Q: What does ML-r2SCAN meta-GGA give for LaNi2Al2 (I4/mmm)?
A: The cohesive energy Ec is 4.60 eV per atom.

Task: estimate the ML-r2SCAN meta-GGA result for Pd14CuGa (Amm2).
Answer: cohesive energy Ec 4.14 eV per atom

Q: What does ML-r2SCAN meta-GGA give for Ir2Be (I4/mmm)?
A: The cohesive energy Ec is 6.29 eV per atom.

Q: What does ML-r2SCAN meta-GGA give for orthorhombic NiBa5N4 (Pca2_1)?
A: The cohesive energy Ec is 3.94 eV per atom.

Task: estimate the ML-r2SCAN meta-GGA result for rhombohedral ordered K0.5Rb0.5CaLa3O6 (R3).
Answer: cohesive energy Ec 6.12 eV per atom

Q: What does ML-r2SCAN meta-GGA give for tetragonal ZrTi5Cu2S9O2 (P4/nmm)?
A: The cohesive energy Ec is 5.33 eV per atom.

Task: estimate the ML-r2SCAN meta-GGA result for trigonal PdSc2Te2 (P-3m1).
Answer: cohesive energy Ec 4.43 eV per atom

Task: estimate the ML-r2SCAN+rVV10 result for triclinic C13H10BrN5O8 (P1).
Answer: cohesive energy Ec 4.81 eV per atom

Task: estimate the ML-r2SCAN+rVV10 result for La3ZrO (C2/m).
Answer: cohesive energy Ec 5.47 eV per atom

Task: estimate the ML-r2SCAN meta-GGA result for rhombohedral Sc2ZrRh4Zn (R-3m).
Answer: cohesive energy Ec 5.57 eV per atom

Task: estimate the ML-r2SCAN meta-GGA result for Ca2Zr2Sb2OH2 (I4/mmm).
Answer: cohesive energy Ec 4.44 eV per atom

Task: estimate the ML-r2SCAN meta-GGA result for hexagonal ZnMo6C4 (P6_3/mmc).
Answer: cohesive energy Ec 6.01 eV per atom

Q: What does ML-r2SCAN+rVV10 give for IrGeS3 (Cmmm)?
A: The cohesive energy Ec is 4.53 eV per atom.

Task: estimate the ML-r2SCAN meta-GGA result for tetragonal Rh2TiGa (P4/mmm).
Answer: cohesive energy Ec 5.43 eV per atom

Task: estimate the ML-r2SCAN+rVV10 result for triclinic C16H26Cl2Ru4O4Pd (P-1).
Answer: cohesive energy Ec 4.58 eV per atom

Task: estimate the ML-r2SCAN meta-GGA result for tetragonal Na2ZnAu3Sn4 (P-4m2).
Answer: cohesive energy Ec 2.93 eV per atom